These calculated values have been blurred a little, so none is exact

Q: What does approximate hybrid DFT (HSE06) give for the (Mg_Hf–C_O) defect complex in o-HfO2 (#29)?
A: The transition level above valence band (+1/-1) is 3.42 eV.